Neural-network predictions for materials that may not exist (not first-principles results).

Calculations on Ag16Cd7TcSi8Te8Se24(010) (Cm) with ML-r2SCAN+rVV10 yield a surface energy γ of 0.47 J/m2.

With ML-DFT (r2SCAN), we obtain for Fe7O2F14(201) (P-1) a surface energy γ of 0.57 J/m2.

With ML-DFT (LDA), we obtain for the (101) facet of Zr3HfO8 (zirconium hafnium oxide) (I-42m) a surface energy γ of 1.56 J/m2.

Calculations on the (001) facet of Mn-Co compound Mn13Co2 (P-1) with ML-DFT (r2SCAN) yield a surface energy γ of 1.85 J/m2.

Calculations on the (112) surface of Th8La (I4/mmm) with ML-DFT (r2SCAN) yield a surface energy γ of 1.07 J/m2.

Calculations on the (111) facet of Zr-W-Re compound Zr4W3Re9 (Pm-3m) with ML-DFT (r2SCAN) yield a surface energy γ of 3.17 J/m2.

Calculations on Ti6ON2(110) (P42/mnm) with ML-DFT (r2SCAN) yield a surface energy γ of 2.46 J/m2.

Calculations on RbEuGeS4(10-1) (C2/m) with ML-DFT-PBEsol yield a surface energy γ of 0.22 J/m2.

With ML-DFT (r2SCAN), we obtain for rubidium tetracyanoborate(110) (I41/a) a surface energy γ of 0.16 J/m2.

With ML-DFT (r2SCAN), we obtain for zinc acetylide(10-10) (P6/mmm) a surface energy γ of 0.22 J/m2.

With ML-DFT (r2SCAN), we obtain for the (110) surface of AgGaGeSe4 (I-4) a surface energy γ of 0.47 J/m2.

With ML-DFT (r2SCAN), we obtain for calcium titanate(10-14) (R3c) a surface energy γ of 1.29 J/m2.